Surrogate-model predictions (not calculations).

With ML-r2SCAN, quasi-harmonic to first order, we obtain for Fe3B5 (No. 11) a r2SCAN-calculated average linear thermal expansivity at T = 300 K of 7 ppm/K.
Calculations on γ-Mg2GeO4(111) on an orthorhombic K2PtS2(011) substrate with ML-r2SCAN+rVV10 with HSE06 band edges yield a VBM of Mg2GeO4 relative to K2PtS2 of -2.7 eV.